Source of all values: a machine-learned model estimating the named method's output, not calculations or measurements. Some random noise has been added.

For NiAl(110) bonded to Ni2Si(210) (Co2Si structure) with 9.7e14 Ti atoms per square centimetre in between (remark: this method has passed no lab check, and failed one on pairs that react), ML-predicted r2SCAN+rVV10 gives the work of separation after relaxation as 3.8 J/m2.
The ML-predicted HSE06 binding energy (drop in energy from two distant neutral defects to one neutral pair) for a single Cr interstitial immediately neighbouring a single Bi atom replacing Cd in CdTe (F-43m) is 1.4 eV.
ML-predicted r2SCAN puts the segregation energy (dopant energy at the best interface site minus that inside the semiconductor) for the Bi-on-Si substitution placed at the amorphous Si0.7Ge0.3O2-on-Si(001) interface (remark: an idealized interface; a learned potential made the glass) at about -0.69 eV.
At the ML-predicted HSE06 level, the neutral-pair binding energy (positive when the pair is more stable than its separate neutral parts) for the Zr interstitial with a single Mn atom replacing Ge as its nearest neighbour in SiGe is about 2.4 eV.
Note on a complex of B substituting for Si and Ta substituting for Si at nearest-neighbour separation in Si3N4 (P63/m): binding energy (drop in energy from two distant neutral defects to one neutral pair) with ML-predicted HSE06 is 4.5 eV.
ML-predicted r2SCAN+rVV10 interfacial work of separation (both surfaces relaxed, impurity retained by the one that binds it more strongly) for an overlayer of Ag(111) on Ti2N(101) (anti-rutile structure) with 5.3 H atoms per square nanometre at the buried interface (remark: this method has passed no lab check, and failed one on pairs that react): 1.7 J/m².
Note on the vacancy-dopant cluster GaSe2V in silicon (remark: all defects neutral): total cluster binding energy with ML-predicted HSE06 is 7.1 eV.
The table lists the ML-predicted r2SCAN+rVV10 interfacial work of separation (both surfaces relaxed, impurity retained by the one that binds it more strongly) for a film of Sb(0001) on rutile-type TiO2(110) with Cl at a coverage of 1.17 ML at the interface (remark: this method failed a lab check: a work of adhesion's change between two substrates) as 0.3 J/m².
Applied to Pt-ended PtCoO2(0001) (delafossite structure) coated with Pt(111), with Cr at a coverage of 0.86 ML at the boundary (remark: not checked against measurements), ML-predicted r2SCAN gives the work of adhesion (energy per area to part the interface into relaxed surfaces, leaving the impurity where the energy is lower) as 4.8 J/m².
The ML-predicted HSE06 result for the pair binding energy (neutral charge states, negative if unbound) of a complex of Ti substituting for B and an extra S atom between lattice sites at nearest-neighbour separation in BN (F-43m) is 4.6 eV.
At the ML-predicted r2SCAN level, the segregation energy for Gd on Si(001) with the Ag_i defect at the interface (remark: an idealized interface) is -1.9 eV.
In ML-predicted r2SCAN, the interfacial segregation energy (energy at the preferred interface site, taking the semiconductor interior as zero) associated with an extra Mn atom between lattice sites at the Si(110) face beneath a layer of Lu (remark: an idealized interface) is about -2.2 eV.
With the ML-predicted HSE06 functional, the binding energy (separated minus paired, all defects neutral) for the Bi-on-O substitution immediately neighbouring substitutional Sc on the Ga site in β-Ga2O3 works out to -0.63 eV.
